Estimated by a model fitted to DFT

crystal; symmetry; case; method; migration barrier [eV]
HfZrO4; Pc; S migration by the interstitial mechanism, ordered ferroelectric, charge 0; ML-estimated HSE06; 0.91
zinc monoxide; P63mc, no. 186; vacancy-assisted diffusion of substitutional Ti on Zn sites, wurtzite, q=-1; surrogate r²SCAN; 1.39
Sc2O3; Ia-3; Co migration by the interstitial mechanism, bixbyite, charge +3; ML-predicted r²SCAN; 1.94
zirconium(IV) oxide; P42/nmc, no. 137; interstitial S (S_i) diffusion, tetragonal, q=+2; estimated r²SCAN; 1.5
diindium trioxide; Ia-3, no. 206; interstitial Ga (Ga_i) diffusion, bixbyite, q=+1; ML-predicted r²SCAN; 1.28
platinum; Fm-3m, no. 225; vacancy-assisted diffusion of substitutional Ga on Pt sites, fcc; ML-r²SCAN; 1.27
carborundum; F-43m, no. 216; vacancy-assisted diffusion of substitutional vanadium on C sites, 3C, q=-1; ML-estimated r²SCAN; 4.66
disilicon dinitride oxide; Cmc21, no. 36; interstitial C (C_i) diffusion, orthorhombic, q=-2; ML-estimated r²SCAN; 1.9
SiGe; F-43m, no. 216; interstitial S (S_i) diffusion, ordered zinc-blende, q=-2; estimated HSE06; 1.31
tantalum(IV) carbide; Fm-3m, no. 225; vacancy-assisted diffusion of substitutional I on Ta sites, rock-salt; ML-r²SCAN; 5.09
aluminum(III) oxide; C2/m, no. 12; interstitial Mg (Mg_i) diffusion, θ-phase, q=0; ML-r²SCAN; 0.59
Y3Al5O12; Ia-3d; Br migration by the vacancy mechanism, garnet, on O's site, paired with a vacancy of O, charge -1; ML-estimated HSE06; 3.95
BAs; F-43m; Nb migration by the vacancy mechanism, zinc-blende, on B's site, paired with a vacancy of B, charge -1; estimated r²SCAN; 3.76
boron nitride; P63/mmc, no. 194; interstitial K (K_i) diffusion, hexagonal, q=+1; surrogate r²SCAN; 0.28
zinc monosulfide; F-43m, no. 216; vacancy-assisted diffusion of substitutional Nb on Zn sites, zinc-blende, q=+1; ML-r²SCAN; 1.7
YOF; R-3m; Hf migration by the interstitial mechanism, rhombohedral, charge +2; ML-HSE06; 1.95